Ir2ThTe3 (iridium thorium telluride) in P4_2/nmc
functional: ML-r²SCAN+rVV10
predicted band gap: 0.00 eV

LaCu2/Ge (100) metal-semiconductor junction
functional: ML-DFT-r2SCAN
interface energy: -1.07 J/m²

CaAs2O6 in P-31m, K_Ca, growth conditions giving the lowest defect formation energy
functional: ML-r²SCAN with HSE06 band edges
remark: further charges may be stable
formation energy with Fermi level in mid gap: 1.05 eV

amorphous HfO2–ZrO2–Al2O3–Sc2O3 (49.4 mol% HfO2, 32.9 mol% ZrO2, 10 mol% Al2O3, 7.6 mol% Sc2O3)
functional: ML-r²SCAN with HSE06's shift
remark: a learned potential made the glass; this method failed a lab check
predicted Tauc gap: 5.35 eV

Mg3Al2Si3O12 in Ia-3d
functional: ML-GW (G₀W₀@r²SCAN)
predicted band gap: 8.70 eV

A15 wolfram, single strontium impurity atom
functional: ML-DFT-r2SCAN
heat of solution from its element: 6.52 eV

ZnPtSO6 in P4_2nm, 300 K
functional: ML-DFT-r2SCAN
isotopically pure lattice thermal conductivity: 11.5 W/(m K)

Pd alloyed with Sr (T = 750 K)
functional: ML-DFT-r2SCAN
free energy of segregation to grain boundaries: -1.02 eV

amorphous In56As23Si21 oxide
functional: ML-r²SCAN+rVV10
remark: a learned potential made the glass
density: 5.33 g/cm³

TaFe2Co4Si3 (tantalum iron cobalt silicide) in Cmmm
functional: ML-DFT-r2SCAN
bulk modulus: 222 GPa

Sc3TaP4 (scandium tantalum phosphide) in R-3m, (0001) surface plane
functional: ML-DFT-r2SCAN
work function: 4.04 eV

a-SiO2/a-HfO2 heterostructure with a ternary oxide interlayer of 50 cation% In and 50 cation% Nd
functional: ML-DFT-r2SCAN
remark: a learned potential made the glass; this method failed a lab check; the HfO2 is largely crystalline
threshold shift: -0.383 V

Rh (100) (Fm-3m)/RbO (011) (Immm)
functional: ML-r²SCAN+rVV10
remark: this method failed a lab check
work of separation: 0.63 J/m²

Pd4TaGe (palladium tantalum germanide) in Pnma, (210) surface plane
functional: ML-DFT-r2SCAN
work function: 4.79 eV

C8H8Ag2N6O11Zn in P-1
functional: ML-r²SCAN+rVV10
formation energy: -0.47 eV per atom

BaCrN2 in C2221
functional: ML-r²SCANh
formation energy: -0.90 eV per atom